Machine-learning estimates, not calculations

ML-estimated r2SCAN+rVV10 gives P-6m2 WN(10-12) on P6/mmm HfB2(10-11) an ideal work of separation (W_sep) of 4.4 J m-2. ML-estimated r2SCAN+rVV10 gives a film of Fd-3m Ti2C(100) on Pm-3m UO3(100) (remark: this method failed a lab check: work of separation) an ideal work of separation (W_sep) of 4.8 J m-2.